Machine-learning estimates, not calculations

| crystal | case | method | remark | energy of the -2/-3 transition above the valence band top [eV] |
|---|---|---|---|---|
| 2H-AlN | complex of an Ag atom occupying an Al site and a Li atom occupying an Al site | ML-estimated HSE06 | shallow levels aren't counted | 2.38 |